Machine-learning estimates, not calculations

Task: estimate the ML-r²SCAN result for C-vacancy-assisted migration of C-site vanadium in 3C-silicon carbide (F-43m) (doubly negative).
Answer: migration barrier 4.19 eV